RuSb2(110) with a TiAl3(101) overlayer / ML-r2SCAN+rVV10 with HSE06 band edges (remark: this method failed a lab check) / φBn -0.05 eV
GaGeTe(0001) with an Au(111) overlayer / ML-r2SCAN+rVV10 with HSE06 band edges (remark: this method failed a lab check) / φBn 0.40 eV
Ba2PCl(10-14) with an Ag(111) overlayer / ML-r2SCAN+rVV10 with HSE06 band edges (remark: this method failed a lab check) / φBn 0.53 eV
Ba2ZrO4(001) with a hexagonal Co(0001) overlayer / ML-r2SCAN+rVV10 with HSE06 band edges (remark: this method failed a lab check) / φBn 1.34 eV
Cmcm YGe(111) on Fm-3m K2Se(111) / ML-r2SCAN+rVV10 with HSE06 band edges (remark: this method failed a lab check) / φBn 0.57 eV
Mg3P2(110) with a hexagonal Co(10-10) overlayer / ML-r2SCAN+rVV10 with HSE06 band edges (remark: this method failed a lab check) / φBn 0.37 eV
BiTaO4(110) with a Ti(10-10) overlayer / ML-r2SCAN+rVV10 with HSE06 band edges (remark: this method failed a lab check) / φBn 0.75 eV
SnSb2Te4(0001) with a Ta2C(10-10) overlayer / ML-r2SCAN+rVV10 with HSE06 band edges (remark: this method failed a lab check) / φBn -0.01 eV
trigonal Si3N4(10-10) with a Hf3Ge2(100) overlayer / ML-r2SCAN+rVV10 with HSE06 band edges (remark: this method failed a lab check) / φBn 3.56 eV
Cr2O3(10-11) with a Ti6O(0001) overlayer / ML-r2SCAN+rVV10 with HSE06 band edges (remark: this method failed a lab check) / φBn 1.57 eV
BaSe(100) with a Zr2Se(100) overlayer / ML-r2SCAN+rVV10 with HSE06 band edges (remark: this method failed a lab check) / φBn 0.23 eV
MgO(100) with an Ag3Sn(100) overlayer / ML-r2SCAN+rVV10 with HSE06 band edges (remark: this method failed a lab check) / φBn 3.92 eV